Task: estimate the ML-r²SCAN result for monoclinic In₂HgPt₂S₅ (space group Cm).
Answer: zero-point vibrational energy 33.6 meV/atom

Q: What does ML-r²SCAN give for orthorhombic Hf₃N₂ (space group Fddd)?
A: The cohesive energy is 7.31 eV per atom.

Task: estimate the ML-r²SCAN result for triclinic Al₃Ag₂ (space group P1̄).
Answer: lowest plasmon energy ħω_pl 13.1 eV

Task: estimate the ML-r²SCAN result for monoclinic Be₃Rb₄Se₅ (space group C2/c).
Answer: vt 1.78 km s⁻¹